Surrogate-model predictions

cubic Y2O3 (Ia-3), Cd(Y)–Se(O) center / estimated hybrid DFT (HSE06) (remark: shallow levels aren't counted) / transition level above valence band (+5/+3): 0.07 eV
monoclinic HfO2 (P21/c), F on O's site next to P on O's site / estimated hybrid DFT (HSE06) (remark: shallow levels aren't counted) / transition level above valence band (+2/0): 2.26 eV
m-ZrO2, Mo(Zr)–Si(Zr) center / ML-predicted hybrid DFT (HSE06) (remark: shallow levels aren't counted) / transition level above valence band (0/-1): 4.5 eV
β-Si3N4 (P63/m), Be(Si)–Ca(Si) center / surrogate hybrid DFT (HSE06) (remark: shallow levels aren't counted) / transition level above valence band (+1/0): 0.31 eV